Si0.375Ge0.625/Zn0.875Mg0.125S0.375Se0.625 on Si(110) by ML-HSE06 with spin–orbit coupling (remark: this method failed a lab check) => electron barrier from the first layer into the second 0.15 eV
In0.125Al0.4375Ga0.4375N/AlxGa1−xN (x = 0.125) (substrate: AlN(0001)) by ML-HSE06 with spin–orbit coupling (remark: this method failed a lab check) => electron barrier from the first layer into the second 0.10 eV
InxGa1−xN (x = 0.25)/AlxGa1−xN (x = 0.375) (substrate: GaN(0001)) by ML-HSE06 with spin–orbit coupling (remark: this method failed a lab check) => electron barrier from the first layer into the second 1.11 eV
In0.375Al0.25Ga0.375As/InxAl1−xAs (x = 0.875) (substrate: InP(001)) by ML-HSE06 with spin–orbit coupling (remark: this method failed a lab check) => electron barrier from the first layer into the second -0.28 eV